Machine-learning estimates, not calculations

the α-Pt2Si(100)/tetragonal titanium aluminide (101) interface was studied in estimated r2SCAN+rVV10, where its W_sep equals 3.66 J/m2.